Estimated by a model fitted to DFT

## LaCuO3(11-20) (R-3c)/K(110) (Im-3m) interface
ML-estimated r²SCAN+rVV10 results
work of separation W_sep: 1.76 J/m2

## C2/m TiO(201) on I41md NbP(101)
ML-estimated r²SCAN+rVV10 results
work of separation W_sep: 2.81 J/m2

## Pd(110) (Fm-3m)/ZnS(110) (F-43m) interface
ML-estimated r²SCAN+rVV10 results
remark: this method failed a lab check: work of separation
work of separation W_sep: 1.69 J/m2

## ThTe(110) (Pm-3m)/NdPt2(110) (Fd-3m) interface
ML-estimated r²SCAN+rVV10 results
work of separation W_sep: 2.93 J/m2

## Ag(111) (Fm-3m)/Ru5Si3(010) (Pbam) interface
ML-estimated r²SCAN+rVV10 results
work of separation W_sep: 2.55 J/m2

## TaB2(10-11) (P6/mmm)/ZrTe5(010) (Cmcm) interface
ML-estimated r²SCAN+rVV10 results
work of separation W_sep: 0.55 J/m2

## Fe3Si(100) (Fm-3m)/Si(100) (Fd-3m) interface
ML-estimated r²SCAN+rVV10 results
remark: this method failed a lab check: work of separation
work of separation W_sep: 4.4 J/m2

## PrCd(111) (Pm-3m)/Rh(111) (Fm-3m) interface
ML-estimated r²SCAN+rVV10 results
work of separation W_sep: 3.77 J/m2

## ScAlN2(010) (Pmc21) [wurtzite (10-10)]/Sc2Te3(001) (Fddd) interface
ML-estimated r²SCAN+rVV10 results
work of separation W_sep: 1.24 J/m2

## F-43m InSb(110) on P42/mnm NiF2(110)
ML-estimated r²SCAN+rVV10 results
work of separation W_sep: 0.67 J/m2

## PtGe(011) (Pnma)/KBrO3(11-20) (R3m) interface
ML-estimated r²SCAN+rVV10 results
remark: this method failed a lab check: work of separation
work of separation W_sep: 1.07 J/m2

## NbRh3(100) (Pm-3m)/CuAu3(100) (Pm-3m) interface
ML-estimated r²SCAN+rVV10 results
work of separation W_sep: 4.84 J/m2

## TiAl3(112) (I4/mmm)/Nb3Pt(110) (Pm-3n) interface
ML-estimated r²SCAN+rVV10 results
work of separation W_sep: 3.9 J/m2

## Pd(111)/ThO2(111) interface
ML-estimated r²SCAN+rVV10 results
remark: this method failed a lab check: a work of adhesion's change between two substrates
work of separation W_sep: 1.31 J/m2

## Pnma Ni2Si(100) on I4/mmm TiAl3(101)
ML-estimated r²SCAN+rVV10 results
work of separation W_sep: 4.31 J/m2

## Bi2Sn2O7(110) (Fd-3m)/LiO(11-20) (P63/mmc) interface
ML-estimated r²SCAN+rVV10 results
work of separation W_sep: 0.86 J/m2

## I4/mmm Sr4As2O(101) on R-3m RbSmS2(0001)
ML-estimated r²SCAN+rVV10 results
work of separation W_sep: 0.6 J/m2

## Pm-3m SrMg(110) on Pm-3n Nb3Pt(110)
ML-estimated r²SCAN+rVV10 results
work of separation W_sep: 2.82 J/m2

## TiAl3(001) (I4/mmm)/NbBO4(110) (I41/amd) interface
ML-estimated r²SCAN+rVV10 results
remark: this method failed a lab check: work of separation
work of separation W_sep: 2.24 J/m2

## Ta2C(01-11) (P-3m1)/Cu2GeTe3(010) (Imm2) interface
ML-estimated r²SCAN+rVV10 results
work of separation W_sep: 1.88 J/m2

## W(110)/Mo-terminated Mo3Si(001) interface
ML-estimated r²SCAN+rVV10 results
remark: this method has passed no lab check, and failed one on pairs that react
work of separation W_sep: 4.49 J/m2

## Nb(110)/Ni2B(101) interface
ML-estimated r²SCAN+rVV10 results
remark: this method has passed no lab check, and failed one on pairs that react
work of separation W_sep: 4.61 J/m2

## Ca3SnO(110) (Pm-3m)/Cu2CdSiTe4(110) (I-42m) interface
ML-estimated r²SCAN+rVV10 results
work of separation W_sep: 1.31 J/m2

## P4/mmm TaRu(111) on Fd-3m HfW2(100)
ML-estimated r²SCAN+rVV10 results
work of separation W_sep: 5.55 J/m2